Surrogate-model predictions

{"formula": "monoclinic ZrO2", "sg": "P21/c", "case": "N on O's site next to Sn on Zr's site", "xc": "ML-estimated HSE06", "remark": "shallow levels aren't counted", "location of ε(-1/-3) above the valence band edge [eV]": 4.61}
{"formula": "wurtzite GaN", "case": "Fe_Ga substitutional defect in the first coordination shell of an interstitial Cr atom", "xc": "ML-HSE06", "remark": "shallow levels aren't counted", "location of ε(+3/+2) above the valence band edge [eV]": 0.42}
{"formula": "θ-Al2O3", "case": "single Y atom replacing Al paired with Si at a site normally held by Al at nearest-neighbour distance", "xc": "ML-HSE06", "remark": "shallow levels aren't counted", "transition level above valence band (+1/-1) [eV]": 5.93}
{"formula": "Si-I", "case": "1NN complex of one Fe atom in an interstitial position with H at an interstitial site", "xc": "ML-predicted HSE06", "remark": "shallow levels aren't counted", "ε(+1/0) − E_V [eV]": 0.05}
{"formula": "cubic Y2O3", "sg": "Ia-3", "case": "Sr in place of one Y atom beside a C_Y substitution", "xc": "ML-estimated HSE06", "remark": "shallow levels aren't counted", "+3/+2 level relative to the VBM [eV]": 0.39}
{"formula": "sinoite (Si2N2O)", "case": "Zn on Si's site next to a vacancy of N", "xc": "estimated HSE06", "remark": "shallow levels aren't counted", "ε(0/-1) above the valence band maximum [eV]": 1.38}
{"formula": "wurtzite AlN", "case": "Zn occupying one Al site in the first coordination shell of the Zn_Al substitutional defect", "xc": "surrogate HSE06", "remark": "shallow levels aren't counted", "ε(+1/0) − E_V [eV]": 0.15}
{"formula": "4H-SiC", "case": "S substituting for C as a nearest neighbour of the S-on-C substitution", "xc": "ML-estimated HSE06", "remark": "shallow levels aren't counted", "position of the +2/+1 level above the VBM [eV]": 2.72}
{"formula": "zircon, ZrSiO4", "case": "nearest-neighbor pair of nickel at a zirconium site and carbon substituting for oxygen", "xc": "ML-estimated HSE06", "remark": "shallow levels aren't counted", "(-2/-4) level measured from the valence band maximum [eV]": 4.68}
{"formula": "β-Si3N4", "sg": "P63/m", "case": "nearest-neighbour pair of a single Be interstitial and the La-on-Si substitution", "xc": "ML-HSE06", "remark": "shallow levels aren't counted", "energy of the +1/-1 transition above the valence band top [eV]": 4.21}
{"formula": "rutile (TiO2)", "case": "Zr at a site normally held by Ti with Zn occupying one Ti site as its nearest neighbour", "xc": "ML-predicted HSE06", "remark": "shallow levels aren't counted", "transition level above valence band (+1/0) [eV]": 0.26}
{"formula": "SiGe, ordered as zinc blende (the real alloy is random)", "case": "I on Ge's site next to P on Ge's site", "xc": "estimated HSE06", "remark": "shallow levels aren't counted", "position of the +4/+3 level above the VBM [eV]": 0.07}
{"formula": "InGaZnO4", "sg": "P2/m", "case": "complex of substitutional Mg on the In sublattice and substitutional N on the O sublattice, an ordered alloy", "xc": "estimated HSE06", "remark": "shallow levels aren't counted", "transition level above valence band (-1/-2) [eV]": 2.75}
{"formula": "HfO2", "sg": "Pca21", "case": "nickel replacing a hafnium atom paired with a F_i interstitial", "xc": "estimated HSE06", "remark": "shallow levels aren't counted", "-3/-4 charge-state transition energy above the VBM [eV]": 5.16}
{"formula": "zinc-blende ZnTe", "case": "nearest-neighbor pair of a tin atom occupying a zinc site and a niobium atom occupying a zinc site", "xc": "estimated HSE06", "remark": "shallow levels aren't counted", "0/-1 thermodynamic level (from VBM) [eV]": 1.82}
{"formula": "hexagonal La2O3", "sg": "P-3m1", "case": "complex of a vacancy on the O site and an extra, interstitial Co atom", "xc": "ML-estimated HSE06", "remark": "shallow levels aren't counted", "+3/+2 level, VBM-referenced [eV]": 3.57}
{"formula": "2H-MoS2", "sg": "P63/mmc", "case": "B_Mo substitutional defect adjacent to the B_Mo substitutional defect", "xc": "surrogate HSE06", "remark": "shallow levels aren't counted", "transition level above valence band (0/-1) [eV]": 0.43}
{"formula": "bixbyite In2O3", "case": "Be-on-In substitution in the first coordination shell of an interstitial Mn atom", "xc": "estimated HSE06", "remark": "shallow levels aren't counted", "+2/+1 charge-state transition energy above the VBM [eV]": 1.97}
{"formula": "tetragonal SrTiO3", "case": "Be on Ti's site next to interstitial N", "xc": "surrogate HSE06", "remark": "shallow levels aren't counted", "0/-1 level relative to the VBM [eV]": 1.83}
{"formula": "zinc-blende BN", "case": "P on B's site next to interstitial K", "xc": "ML-estimated HSE06", "remark": "shallow levels aren't counted", "thermodynamic charge transition level (+3/+1) from the valence band [eV]": 3.27}
{"formula": "HfZrO4", "sg": "Pc", "case": "substitutional La on the Hf site paired with As on the Hf sublattice at nearest-neighbour distance, an ordered alloy", "xc": "ML-estimated HSE06", "remark": "shallow levels aren't counted", "+1/0 ionization level above the VBM [eV]": 0.72}
{"formula": "zinc-blende GaAs", "case": "nearest-neighbor pair of an extra, interstitial Ni atom and an Al atom occupying a Ga site", "xc": "ML-HSE06", "remark": "shallow levels aren't counted", "location of ε(+1/0) above the valence band edge [eV]": 0.19}
{"formula": "β-Ga2O3", "sg": "C2/m", "case": "P atom occupying a Ga site beside a Cl atom occupying an O site", "xc": "ML-predicted HSE06", "remark": "shallow levels aren't counted", "+3/+1 ionization level above the VBM [eV]": 2.94}
{"formula": "zinc-blende AlAs", "case": "F on As's site next to interstitial Cr", "xc": "estimated HSE06", "remark": "shallow levels aren't counted", "E(+2/+1) − E_VBM [eV]": 0.68}
{"formula": "fluorite CeO2", "case": "W on Ce's site next to interstitial Co", "xc": "ML-HSE06", "remark": "shallow levels aren't counted", "energy of the 0/-1 transition above the valence band top [eV]": 3.11}
{"formula": "rock-salt MgO", "case": "empty O lattice site next to the Cu interstitial", "xc": "ML-HSE06", "remark": "shallow levels aren't counted", "+1/0 thermodynamic level (from VBM) [eV]": 5.97}
{"formula": "α-quartz SiO2", "sg": "P3221", "case": "Mg_Si substitutional defect in the first coordination shell of the N interstitial", "xc": "estimated HSE06", "remark": "shallow levels aren't counted", "ε(+2/+1) above the valence band maximum [eV]": 0.56}
{"formula": "hafnon, HfSiO4", "case": "single S atom replacing O immediately neighbouring Be at a site normally held by Si", "xc": "ML-estimated HSE06", "remark": "shallow levels aren't counted", "+4/+2 thermodynamic level (from VBM) [eV]": 1.19}